Approximate values from a learned model for real and hypothetical materials.

We ran ML-r2SCAN and r2SCAN+rVV10 on SrCa3O4 [P63/mmc] and found that its optical dielectric constant is 3.51.
When the (1 0 0) face of palladium rhodium gallium phosphide (Pd2Rh2GaP3) [P21] is calculated with ML-RPBE, the RPBE adsorption energy of CH3 is 0.60 eV.
We ran ML-r2SCAN on a neutral Pt vacancy in potassium platinum selenide (KPt6Se4) [I4/mmm] (Pt-rich conditions) and found that its energy of formation is 0.40 eV.
When the (1 0 0) face of mercury phosphide (HgP2) [Pna21] is calculated with an ML model of the study of adsorption in HSE06 (starting from r2SCAN+rVV10's structures), the HSE06 adsorption energy of CO is -0.15 eV.
We ran ML-r2SCAN with HSE06 band edges on gallium nitride (000-1) covered by Mo3Ga (remark: this method failed a lab check) and found that its electron injection barrier is 1.02 eV.
When the (1 0 0) face of Ru-Rh-Al compound RuRhAl3 [I4mm] is calculated with ML-r2SCAN, the E_vac − EF is 4.54 eV.
When the (1 0 0) face of calcium aluminum antimonide (Ca3Al2Sb4) [C2/c] (from the bulk band edges) is calculated with ML-HSE06, the E_vac − E_VBM is 3.31 eV.
When Bi solute in Ru at 600 K is calculated with ML-r2SCAN, the free energy change per solute atom on segregation from the bulk to grain boundaries is -1.05 eV.
We ran ML-r2SCAN on O-terminated diamond(001) covered by lead and found that its interfacial energy is -1.76 J/m^2.
When an isolated Sr solute atom in La [P63/mmc] is calculated with ML-r2SCAN, the enthalpy of solution from the pure element is 0.42 eV.
We ran ML-r2SCAN on amorphous Ge54Te32S14 (remark: a learned potential made the glass) and found that its static dielectric constant ε0 is 28.3.
We ran ML-r2SCAN+rVV10 on the (0 0 1) face of Cr4CoTe3As8 [P-1] and found that its E_surf is 0.80 J/m^2.
When monolayer WSe2 on Cr(100) is calculated with ML-r2SCAN+rVV10, the rigid work of separation is 1.60 J/m^2.
We ran ML-r2SCAN on aluminum chromium gallium silicide (AlCr2Ga2Si13) [Cmmm] and found that its electron-phonon resistivity at 300 K is 60 μΩ cm.
When CsTa2AtPtO11 [C2/c] is calculated with ML-r2SCAN, the shear elastic modulus is 64 GPa.
When K(110) on WO2(100) (tugarinovite structure) is calculated with ML-r2SCAN+rVV10 (remark: this method failed a lab check), the separation work is 1.16 J/m^2.